Machine-learning estimates, not calculations

According to ML-r2SCAN+rVV10, Fm-3m Fe3Al(100) on Fm-3m YSb(100) has a work per unit area to separate the interface into two free surfaces of 2.01 J/m^2.
According to ML-r2SCAN+rVV10, a film of Re(0001) on BaWO4(001) (remark: this method failed a lab check: work of separation) has a work per unit area to separate the interface into two free surfaces of 0.89 J/m^2.
At the ML-r2SCAN+rVV10 level, a film of Ga2AsP(100) [zincblende (110)] on Ba2MgWO6(100) shows a work per unit area to separate the interface into two free surfaces of 0.92 J/m^2.
According to ML-r2SCAN+rVV10, a film of TaAs(001) on HfO2(010) [Pbca] (remark: this method failed a lab check: work of separation) has a work per unit area to separate the interface into two free surfaces of 2.81 J/m^2.
According to ML-r2SCAN+rVV10, a film of Cu(110) on Ba5Sb4(201) (remark: this method failed a lab check: work of separation) has a work per unit area to separate the interface into two free surfaces of 1.67 J/m^2.
At the ML-r2SCAN+rVV10 level, a film of CoSn2(101) on NiSi2(111) shows a work per unit area to separate the interface into two free surfaces of 1.73 J/m^2.
According to ML-r2SCAN+rVV10, Cmcm La3TaO7(110) on R-3m CuRhO2(10-14) has a work per unit area to separate the interface into two free surfaces of 1.73 J/m^2.
At the ML-r2SCAN+rVV10 level, I-42d AgGaSe2(101) on F-43m BP(110) shows a work per unit area to separate the interface into two free surfaces of 0.77 J/m^2.